# Output of a DFT surrogate

When Tc solute in Al at 650 K is calculated with ML-r2SCAN, the ΔG_seg (bulk → GB) is -0.27 eV.
We ran ML-r2SCAN, from the Fermi surface on Ta9CdIr7 in No. 5 and found that its ⟨ωp⟩ is 3.20 eV.
We ran ML-r2SCAN on RuWO5 in P21 and found that its unscreened plasma frequency is 0.98 eV.
When v_Re migration in Re in No. 194 (path: the easiest) is calculated with ML-r2SCAN on a learned potential's paths, the Em is 1.39 eV.
When the Y(10-10)/HfS2 monolayer junction is calculated with ML-r2SCAN+rVV10, the unrelaxed separation energy per unit area is 2.62 J m⁻².
We ran ML-r2SCAN on the Ti5VRh4(100) surface in No. 123 and found that its WF is 3.82 eV.
We ran ML-r2SCAN on LaCo3Sn2 in No. 191 (remark: without LO-TO splitting) and found that its highest optical phonon frequency at Γ is 243 cm^-1.
When Cl on O's site in ZnO in F-43m is calculated with ML-HSE06 (remark: further charges may be stable), the charge-state transition level (0/+) referenced to the VBM is 2.38 eV.